Surrogate-model predictions for real and hypothetical materials (not simulated directly):

| Formula | Symmetry | Theory | Remark | Result |
|---|---|---|---|---|
| SnHg₂SiP₄ | P222₁, No. 17 | ML-r²SCAN+rVV10 | - | predicted energy band gap 0.56 eV |
| amorphous Ta₁₁Si₂₈Se₆₁ | - | ML-r²SCAN+rVV10 | a learned potential made the glass | gravimetric density 4.13 g/cm³ |